Hf2Ni on Si(001) | ML-r2SCAN with HSE06 band edges (remark: this method failed a lab check) | electron barrier 0.35 eV
Cu(111)/BaF2(110) stack | ML-r2SCAN+rVV10 with HSE06 band edges | electron barrier 4.08 eV
La2O3–TiO2–Al2O3–HfO2 glass (47.4 mol% La2O3, 45.1 mol% TiO2, 3 mol% Al2O3, 4.5 mol% HfO2) | ML-r2SCAN+rVV10 (remark: a learned potential made the glass) | density 5.70 g/cm³
Ga2O3–SiO2–Ta2O5 glass (53.8 mol% Ga2O3, 31.9 mol% SiO2, 14.3 mol% Ta2O5) | ML-r2SCAN+rVV10 (remark: a learned potential made the glass) | density 5.09 g/cm³
Sr2MgCrN4 (space group Pmn21), (010) surface | ML-r2SCAN | surface energy 0.73 J/m²
Ba2BiCu2S5 (space group C2/m), (601) surface | ML-r2SCAN+rVV10 | work function 4.52 eV
CuAu(101)/corundum-structured Al2O3(0001) stack | ML-r2SCAN+rVV10 with HSE06 band edges | electron barrier 5.48 eV
tetragonal SrLuAlO4(100) (space group I4mm, #107) | ML-RPBE | adsorption energy of H by RPBE 0.72 eV
rhombohedral Rb4Ba4Ir5O18 (space group R3m, #160) | ML-HSE06 | predicted band gap 0.50 eV
tetragonal MnCuF4 (space group I4/mcm, #140), Cu–Mn antisite pair, charge: 0 | ML-r2SCAN | energy to exchange two nearby atoms 0.72 eV
tetragonal Zn2SnSiAs4(102) (space group I-42m, #121), from the bulk band edges | ML-r2SCAN | ionization energy 5.02 eV
tetragonal Ca3Al27In2SnIr7 (space group I41/amd, #141) | ML-r2SCAN | shear modulus 71 GPa